Surrogate-model predictions

* F-43m GaAs (110) on top of F-43m CdS (100): ML-r2SCAN+rVV10 work of separation 1.05 J/m²
* R-3c Ni<sub>3</sub>C (01-12) on top of Fm-3m Ca (110): ML-r2SCAN+rVV10 work of separation 2.85 J/m²
* R-3m PdCoO<sub>2</sub> (0001) on top of Pnma NiSi (111): ML-r2SCAN+rVV10 work of separation 5.28 J/m²
* R-3m NaYS<sub>2</sub> (0001) on top of Fmmm Rb<sub>2</sub>P<sub>3</sub> (111): ML-r2SCAN+rVV10 work of separation 0.52 J/m²
* P6<sub>3</sub>/mmc MnBi (10-10) on top of P2/c ScTaO<sub>4</sub> (110): ML-r2SCAN+rVV10 (remark: this method failed a lab check: work of separation) work of separation 0.35 J/m²
* Cmcm ZrSi2(021) on R-3m Sb(0001): ML-r2SCAN+rVV10 work of separation 0.75 J/m²
* R-3m Ba<sub>3</sub>Nb<sub>2</sub>O<sub>8</sub> (0001) on top of I-42d MgGeP<sub>2</sub> (100): ML-r2SCAN+rVV10 work of separation 0.31 J/m²
* Rh (001)–Sr-terminated SrHfO<sub>3</sub> (010) (orthorhombic perovskite type) interface: ML-r2SCAN+rVV10 (remark: this method failed a lab check: a work of adhesion's change between two substrates) work of separation 1.31 J/m²
* Pm-3m Fe4N(110) on R-3m RbLaSe2(10-14): ML-r2SCAN+rVV10 (remark: this method failed a lab check: work of separation) work of separation 1.09 J/m²
* Pca2<sub>1</sub> ZrO<sub>2</sub> (100) on top of I-42m NiSi<sub>3</sub>P<sub>4</sub> (100): ML-r2SCAN+rVV10 work of separation 1.13 J/m²
* P-62m SrP (10-10) on top of Pm-3m CsAu (110): ML-r2SCAN+rVV10 work of separation 0.71 J/m²
* I4/mmm TiAl<sub>3</sub> (101) on top of P-3m1 TiTe<sub>2</sub> (0001): ML-r2SCAN+rVV10 work of separation 1.28 J/m²
* Pm-3n W(110) on F-43m HoNiSb(110): ML-r2SCAN+rVV10 (remark: this method failed a lab check: work of separation) work of separation 3.24 J/m²
* P63/mmc Ta4AlC3(0001) on Fddd BaAu2P4(001): ML-r2SCAN+rVV10 (remark: this method failed a lab check: work of separation) work of separation 3.43 J/m²
* Fd-3m LaNi<sub>2</sub> (111) on top of Pm-3m Na<sub>3</sub>OCl (110): ML-r2SCAN+rVV10 (remark: this method failed a lab check: work of separation) work of separation 1.11 J/m²
* Fm-3m TbAs(100) on I4/mmm In(110): ML-r2SCAN+rVV10 work of separation 0.84 J/m²
* P6<sub>3</sub>/mmc WB<sub>2</sub> (0001) on top of Fm-3m Cu (110): ML-r2SCAN+rVV10 work of separation 4.14 J/m²
* Fm-3m TiN (100) on top of I4/mmm Ca<sub>4</sub>P<sub>2</sub>O (001): ML-r2SCAN+rVV10 (remark: this method failed a lab check: work of separation) work of separation 0.78 J/m²
* Cmmm Ta<sub>5</sub>B<sub>6</sub> (010) on top of P-4m2 HgCdTe<sub>2</sub> (001) [zincblende (100)]: ML-r2SCAN+rVV10 (remark: this method failed a lab check: work of separation) work of separation 1.45 J/m²
* Pa-3 CuS<sub>2</sub> (100) on top of Cmcm SnSe (010): ML-r2SCAN+rVV10 (remark: this method failed a lab check: work of separation) work of separation 0.48 J/m²
* C2 Ni<sub>5</sub>Ge<sub>3</sub> (110) on top of F-43m GaN (111)A: ML-r2SCAN+rVV10 (remark: this method failed a lab check: work of separation) work of separation 2.81 J/m²
* Zn(0001) on TiO2(001) (anatase structure): ML-r2SCAN+rVV10 (remark: this method failed a lab check: a work of adhesion's change between two substrates) work of separation 0.59 J/m²
* P6<sub>3</sub>/mmc Ru (10-11) on top of Fm-3m Cu (111): ML-r2SCAN+rVV10 work of separation 3.98 J/m²
* P6<sub>3</sub>/mmc RhTe (10-10) on top of P4/nmm LaOBr (001): ML-r2SCAN+rVV10 (remark: this method failed a lab check: work of separation) work of separation 0.18 J/m²
* Fd-3m HfMo<sub>2</sub> (110) on top of P6<sub>3</sub>/mmc Dy (10-10): ML-r2SCAN+rVV10 work of separation 3.57 J/m²
* P-4m2 CdZnTe2(100) [zincblende (110)] on Cmcm CaPtO3(110): ML-r2SCAN+rVV10 work of separation 1.2 J/m²
* P4/mmm TiAl (101) on top of Fd-3m LaRh<sub>2</sub> (110): ML-r2SCAN+rVV10 work of separation 3.62 J/m²
* R-3m PdCoO<sub>2</sub> (01-15) on top of P6<sub>3</sub>/mcm Zr<sub>5</sub>Al<sub>3</sub>C (0001): ML-r2SCAN+rVV10 work of separation 4.32 J/m²
* Pm-3m HoHg(100) on Fm-3m AcH2(111): ML-r2SCAN+rVV10 work of separation 1.77 J/m²
* Pnnm PtO2(110) on Fm-3m RbI(100): ML-r2SCAN+rVV10 work of separation 0.71 J/m²
* Fm-3m Ca (111) on top of P6/mmm YSi<sub>2</sub> (10-11): ML-r2SCAN+rVV10 work of separation 1.57 J/m²
* P4/nmm PrOI (001) on top of R-3c InF<sub>3</sub> (11-20): ML-r2SCAN+rVV10 work of separation 0.42 J/m²